These calculated values have been blurred a little, so none is exact

formula, symmetry, system, method, remark, result
4H-SiC, -, Be_Si-Ge_Si pair, approximate HSE06, Be_Si–Ge_Si(+1) may not be converged; at or just beyond a band edge in HSE06, +1/0 thermodynamic level (from VBM) 0.32 eV
InGaZnO4, P2/m, "Li_Zn-F_i pair, an ordered alloy", approximate HSE06, Li_Zn–F_i(+2) can rearrange into a lower defect; Li_Zn–F_i can rearrange into a lower defect, thermodynamic charge transition level (+2/+1) from the valence band -0.2 eV
monoclinic HfO2, P21/c, Sr substituting for Hf next to W in place of one Hf atom, approximate HSE06, -, transition level above valence band (-1/-2) 3.62 eV